Values estimated by a neural network for real and hypothetical materials (not first-principles results).

ML-r²SCAN+rVV10 run on Ca2Sr2Bi2O (I4/mmm) finished: bulk modulus of elasticity = 46 GPa